Machine-learning estimates for real and hypothetical materials (not calculations)

lead metastannate/Ca0.5Pb0.5ZrO3 heterojunction on PbSn0.5Ti0.5O3(001) / an ML model of a dielectric-dependent hybrid+SOC (remark: this method failed a lab check) / electron barrier from the first layer into the second 1.79 eV
LaBe2Zn2P4N3 in P63/mmc / ML-DFT-r2SCAN / bulk modulus 118 GPa